These calculated values have been blurred a little, so none is exact

approximate HSE06 predicts that La on Hf's site next to a vacancy of O in Hf0.5Zr0.5O2 in hafnia's polar orthorhombic form, with Hf and Zr in alternate (001) planes has a stabilization energy of the pair in La_Hf(-1) + v_O(+1) → La_Hf–v_O(0) of 0.95 eV. approximate HSE06 predicts that Be on Ga's site next to Ti on Ga's site in monoclinic Ga2O3 has a pair binding energy (Be_Ga(-1) + Ti_Ga(0) → Be_Ga–Ti_Ga(-1)) of -0.2 eV. approximate HSE06 gives As occupying one Si site directly beside one Al atom in place of a host Si atom in α-quartz SiO2 a complex binding energy, Al_Si(-1) + As_Si(-1) → Al_Si–As_Si(-2) of -1.17 eV. approximate HSE06 gives the B_Si-Se_Si complex in diamond cubic Si a E_B (neutral) of 1.5 eV. approximate HSE06 gives Zn on the Ga site beside an O_N substitution in α-GaN a binding energy (positive if they attract) (Fermi level at the conduction band's bottom) of 0.82 eV. approximate HSE06 gives a nearest-neighbor pair of Ta at a Hf site and In at a Hf site in monoclinic HfO2 an energy gain upon In_Hf(0) + Ta_Hf(+1) → In_Hf–Ta_Hf(+1) of 0.02 eV. approximate HSE06 predicts that Al at a site normally held by Y paired with the Al-on-Y substitution at nearest-neighbour distance in bixbyite Y2O3 has a fixed-charge binding energy (q = -1) of 0.77 eV.